Surrogate-model predictions

{"compound": "Fm-3m Co(100) on R-3m Pt3Te4(0001)", "method": "ML-r2SCAN+rVV10", "work per unit area to separate the interface into two free surfaces [J/m2]": 1.81}
{"compound": "I4/mmm NbPd3(112) on P63/mmc Hf(10-11)", "method": "ML-r2SCAN+rVV10", "work per unit area to separate the interface into two free surfaces [J/m2]": 4.26}
{"compound": "Fe2P-structured Pd2Si(0001)/Pt(001) interface", "method": "ML-r2SCAN+rVV10", "remark": "this method has passed no lab check, and failed one on pairs that react", "reversible work per unit area to separate the interface into two free surfaces [J/m2]": 3.85}
{"compound": "Cmcm NiB(010) on Pm-3m ScPt(110)", "method": "ML-r2SCAN+rVV10", "work per unit area to separate the interface into two free surfaces [J/m2]": 2.78}
{"compound": "P63/mmc Ti2AlN(0001) on Fddd RuGa2(001)", "method": "ML-r2SCAN+rVV10", "remark": "this method failed a lab check: work of separation", "work per unit area to separate the interface into two free surfaces [J/m2]": 4.5}
{"compound": "P-3m1 PtTe2(0001) on Pm-3m KZnF3(100)", "method": "ML-r2SCAN+rVV10", "remark": "this method failed a lab check: work of separation", "work per unit area to separate the interface into two free surfaces [J/m2]": 0.37}
{"compound": "Fm-3m LaSb(100) on I41/amd LuPO4(110)", "method": "ML-r2SCAN+rVV10", "remark": "this method failed a lab check: work of separation", "work per unit area to separate the interface into two free surfaces [J/m2]": 0.48}
{"compound": "P63/mmc Ti2GaC(0001) on R-3c LaAlO3(0001)", "method": "ML-r2SCAN+rVV10", "remark": "this method failed a lab check: work of separation", "work per unit area to separate the interface into two free surfaces [J/m2]": 2.02}
{"compound": "Pm-3n Mo3Si(110) on Fd-3m ZnFe2O4(110)", "method": "ML-r2SCAN+rVV10", "remark": "this method failed a lab check: work of separation", "work per unit area to separate the interface into two free surfaces [J/m2]": 2.91}
{"compound": "Fd-3m Co3O4(110) on F-43m LiZnP(110)", "method": "ML-r2SCAN+rVV10", "work per unit area to separate the interface into two free surfaces [J/m2]": 1.76}
{"compound": "Cmcm NiB(010) on Fm-3m Cs2SnCl6(100)", "method": "ML-r2SCAN+rVV10", "remark": "this method failed a lab check: work of separation", "work per unit area to separate the interface into two free surfaces [J/m2]": 0.2}
{"compound": "I4/mmm TiAl3(001) on P63/mmc Nb2AlC(0001)", "method": "ML-r2SCAN+rVV10", "work per unit area to separate the interface into two free surfaces [J/m2]": 4.74}